About these data: all values are estimated by a machine-learned model of the named method and are neither calculated nor measured. Some random noise has been added.

Going by estimated r²SCAN, the film-substrate work of separation (including relaxation, with the impurity remaining on the surface where it is more stable) for an interface holding H at a dose of 5.9e14 cm^-2 between Mo(110) and Mo2C(101) (remark: not checked against measurements) should be 3.4 J m-2.
Note on the In(101)/HfC(001) interface after the addition of 1/3 ML of B (remark: not checked against measurements): relaxed work of separation (impurity left on the energetically preferred surface) with estimated r²SCAN is 1.5 J m-2.
What does estimated r²SCAN give for the segregation energy (energy change on moving the dopant from inside the semiconductor to its most stable interface site) of Sb on a host lattice site at the Si(001) face beneath a layer of Sc0.9Hf0.1O1.55 (remark: an idealized interface; a learned potential made the glass)? -0.3 eV.
For the segregation energy per dopant atom of the YGa6/Ge(001) interface with one Sc atom in an interstitial position (remark: an idealized interface), estimated r²SCAN yields -1.6 eV.
The estimated HSE prediction for the binding energy (positive if they attract) (between neutral defects) of Al on Si's site next to interstitial Zn in zinc-blende SiGe (F-43m, an ordered alloy) is 1.59 eV.
The interstitial detachment energy (cost of moving the added interstitial far from the cluster, all species neutral) for one Ni atom in an interstitial position held at the dopant-decorated vacancy C4V in silicon (Si), according to estimated HSE, is about 1.3 eV.
The work of separation (relaxed separated slabs minus the joined interface, per unit area, with the impurity on its preferred side) for the Pd(111)/PdCoO2(01-12) junction incorporating 1.4e15 atoms/cm² of N (remark: this method has passed no lab check, and failed one on pairs that react), according to estimated r²SCAN+rVV10, is 0.4 J m-2.
Entry for Ti at an interstitial site at the boundary between Si(110) and a film of Ti2Cu3 (remark: an idealized interface): estimated r²SCAN segregation energy (final minus initial energy as the dopant leaves the semiconductor interior for the best interface site) = about -1.89 eV.
Our estimated r²SCAN estimate of the relaxed work of separation for the Na(110)/Ru-terminated RuSi(111) interface after the addition of 10.9 N atoms per square nanometre (remark: not checked against measurements) is 1.4 J m-2.
Estimated r²SCAN | Cu(111) bonded to NiGe(111) with 13.5 atoms of Cr per square nanometre in between (remark: not checked against measurements) | relaxed separation work (lower of the values for leaving the impurity on the film or on the substrate) | 2.9 J m-2
For one Cu atom in an interstitial position in the interfacial region of In0.9P0.1O1.6/Si(001) (remark: an idealized interface; a learned potential made the glass), we find the estimated r²SCAN segregation energy (final minus initial energy as the dopant leaves the semiconductor interior for the best interface site) to be -0.7 eV.
Within the estimated HSE approximation, the binding energy of the complex for neutral pair from neutral constituents (energy cost of separating the pair) for interstitial Cl next to interstitial Zr in h-BN (P63/mmc) takes the value 4.5 eV.
Here the Eb (positive if bound) for neutral pair from neutral constituents for a Na_i-C_Ge pair in zinc-blende SiGe (alloy in an ordered configuration) is given by estimated HSE as 0.4 eV.
The value we adopt for the estimated HSE binding energy Eb (> 0 is attractive) for neutral defects of interstitial Ni next to interstitial Sc in β-Ga2O3 (C2/m) is -0.1 eV.
